Compound; Symmetry; Case; Theory; Remark; Result
melt-quenched amorphous germanium-silicon-sulfur (24 at.% Ge, 31 at.% Si and 45 at.% S); -; -; ML-r2SCAN meta-GGA; a learned potential made the glass; ε_s 9
Ir3ZnSi; R-3m; -; ML-r2SCAN meta-GGA; -; shear elastic modulus 91 GPa
monoclinic ordered AgAlSe₀.₅S₁.₅; C2; substitutional Pt on the Al site; ML-HSE06 hybrid DFT; further charges may be stable; ε(0/-) − E_v 1.4 eV
Th2TeSe3; Pmn21; -; ML-r²SCAN+rVV10; -; heat of formation -1.9 eV/atom
orthorhombic Ra₄AsPH₂N₄O₄; Pnma; (111) face; ML-r2SCAN meta-GGA; -; surface energy γ 0.6 J m⁻²
orthorhombic ZrCuPd₆Au₆; Pmmn; -; ML-r2SCAN meta-GGA; -; unscreened plasma frequency 4.3 eV
rhombohedral Ba₃DyIrO₆; R3̄c; (101̄1) face; ML-r2SCAN meta-GGA; -; surface energy γ 1.2 J m⁻²
NbTl electrode on amorphous alumina; -; -; ML-r2SCAN meta-GGA; a learned potential made the glass; unrelaxed work of separation 0.4 J m⁻²